Surrogate-model predictions

crystal; method; remark; work of separation [J/m²]
BaZrO3(100)/PdP2O6(010); ML-estimated r2SCAN+rVV10; -; 0.8
F-43m CuCl(111)A on F-43m GaP(111)A; ML-estimated r2SCAN+rVV10; -; 1
Nb3Se4(11-20)/CaH2(001); ML-estimated r2SCAN+rVV10; this method failed a lab check: work of separation; 0.6
Mo5Si3(110)/NbFeSb(110); ML-estimated r2SCAN+rVV10; this method failed a lab check: work of separation; 3.5
SrMoO4(001)/CoAsS(010); ML-estimated r2SCAN+rVV10; -; 1.1
Cmcm ZrGe2(001) on P63/mmc Zr(10-11); ML-estimated r2SCAN+rVV10; -; 3.7
Nb3S4(10-10)/CoSi2(111); ML-estimated r2SCAN+rVV10; -; 1.9
P63/mmc WSe2(0001) on Fm-3m PbF2(111); ML-estimated r2SCAN+rVV10; -; 0.3
P6/mmm NbB2(0001) on Pnma NaMgF3(010); ML-estimated r2SCAN+rVV10; this method failed a lab check: work of separation; 1
Fm-3m Ni(110) on P63/mmc MoS2(0001); ML-estimated r2SCAN+rVV10; this method failed a lab check: work of separation; 1.7
SrPd5(10-10)/NaCl(100); ML-estimated r2SCAN+rVV10; this method failed a lab check: work of separation; 0.5
Ti3AlC(100)/KF(100); ML-estimated r2SCAN+rVV10; this method failed a lab check: work of separation; 0.5
Pd3Te2(010)/Al(100); ML-estimated r2SCAN+rVV10; -; 2.6
AlB2-type YSi2(11-20)/Os(0001); ML-estimated r2SCAN+rVV10; -; 3.5
NaAlF4(010)/ferroelectric orthorhombic HfO2(110); ML-estimated r2SCAN+rVV10; -; 1.5
Ta4N5(001)/CdUO4(010); ML-estimated r2SCAN+rVV10; this method failed a lab check: work of separation; 2.5
ZrTe(10-11)/Li3P(0001); ML-estimated r2SCAN+rVV10; this method failed a lab check: work of separation; 1
Zr5Ge3(10-10)/CaF2(110); ML-estimated r2SCAN+rVV10; this method failed a lab check: work of separation; 1.3
Zn(0001) on PbO(001) (litharge structure); ML-estimated r2SCAN+rVV10; this method failed a lab check: a work of adhesion's change between two substrates; 0.3
Hf3Ge2(100)/Zn3Mo2O9(001); ML-estimated r2SCAN+rVV10; this method failed a lab check: work of separation; 2.9
Ni3Sn4(001)/CsF(100); ML-estimated r2SCAN+rVV10; this method failed a lab check: work of separation; 0.3
Ru2B3(10-12)/NaInS2(10-14); ML-estimated r2SCAN+rVV10; this method failed a lab check: work of separation; 1.3
P63/mmc Ru(0001) on I-42m NiSi3P4(102); ML-estimated r2SCAN+rVV10; this method failed a lab check: work of separation; 3.2
TmIn3(111)/ZrW2(111); ML-estimated r2SCAN+rVV10; -; 3.7
CoAl(110) on VN(001) (rock salt structure); ML-estimated r2SCAN+rVV10; this method has passed no lab check, and failed one on pairs that react; 2
Pd4Se(001)/K2O(111); ML-estimated r2SCAN+rVV10; this method failed a lab check: work of separation; 1.2
Pd7Se2(001)/rhombohedral LaAlO3(01-12); ML-estimated r2SCAN+rVV10; this method failed a lab check: work of separation; 1.6
Ir3Si4(100)/Dy(0001); ML-estimated r2SCAN+rVV10; -; 3.7
bcc W(100)/Cu2CdSnS4(103); ML-estimated r2SCAN+rVV10; this method failed a lab check: work of separation; 3.3
Cmcm CaTi2O4(001) on Fm-3m CeO2(110); ML-estimated r2SCAN+rVV10; this method failed a lab check: work of separation; 2.1
SrAgP(0001)/CaF2(111); ML-estimated r2SCAN+rVV10; -; 0.5
Zr(10-10)/Sc4C3(100); ML-estimated r2SCAN+rVV10; this method failed a lab check: work of separation; 3.1